Estimates, from a fitted model

compound | ML-estimated volume modulus [GPa]
SrAl₉Fe₂ = 80
GeSSi = 43
FeGe₄P₄ = 90
CeAlP = 77
AgSbS₃ = 30
LaMn₀.₉Ga₀.₁O₃ = 140
Co₀.₈Mn₀.₂ = 150
AsNO = 39